GaPd$_6$La$_2$P (R-3m, no. 166); ML-DFT (r2SCAN); ε$_2$ at 5 eV excluding the intraband (Drude) term 6.5
BaSc$_3$P (C2/m, no. 12); ML-r2SCAN+rVV10; ε$_2$ at 5 eV excluding the intraband (Drude) term 5.5
LaY$_6$P$_3$S$_2$ (C2/m, no. 12); ML-DFT (r2SCAN); ε$_2$ at 5 eV excluding the intraband (Drude) term 6.9
CuInPtLa (Cmc2$_1$, no. 36); ML-DFT (r2SCAN); ε$_2$ at 5 eV excluding the intraband (Drude) term 7.6
Ga$_8$RuZr$_2$ (P4/mmm, no. 123); ML-DFT (r2SCAN); ε$_2$ at 5 eV excluding the intraband (Drude) term 11
La$_5$ZnMg$_6$ (C2/m, no. 12); ML-DFT (r2SCAN); ε$_2$ at 5 eV excluding the intraband (Drude) term 4.1
Ag3LuO4 (P-43m); ML-DFT (r2SCAN); ε$_2$ at 5 eV excluding the intraband (Drude) term 3.0
Sr4Co3Al16 (P4/mmm); ML-DFT (r2SCAN); ε$_2$ at 5 eV excluding the intraband (Drude) term 6.3
YGa$_5$Ca$_6$ (Cmmm, no. 65); ML-DFT (r2SCAN); ε$_2$ at 5 eV excluding the intraband (Drude) term 4.7
La2ScZrNi4 (C2/m); ML-DFT (r2SCAN); ε$_2$ at 5 eV excluding the intraband (Drude) term 7.5
Ta$_2$ZrP (Pnma, no. 62); ML-DFT (r2SCAN); ε$_2$ at 5 eV excluding the intraband (Drude) term 11
La$_6$Mn$_3$Zn$_{11}$Si$_{10}$Mo$_6$ (Amm2, no. 38); ML-DFT (r2SCAN); ε$_2$ at 5 eV excluding the intraband (Drude) term 10
IrYS$_4$ (I4/mmm, no. 139); ML-DFT (r2SCAN); ε$_2$ at 5 eV excluding the intraband (Drude) term 7.6
Mg$_3$AuZr$_2$Ge$_4$ (P-4m2, no. 115); ML-DFT (r2SCAN); ε$_2$ at 5 eV excluding the intraband (Drude) term 9
AuPd$_6$In$_9$ (R-3m, no. 166); ML-DFT (r2SCAN); ε$_2$ at 5 eV excluding the intraband (Drude) term 5.3
Au$_2$Ga (I4/mmm, no. 139); ML-DFT (r2SCAN); ε$_2$ at 5 eV excluding the intraband (Drude) term 5.0